compound; functional; valence-band offset (AgBr minus Sn) [eV]
cubic AgBr(100) deposited on cubic Sn(111); ML-r²SCAN+rVV10 with HSE06 band edges; -1.3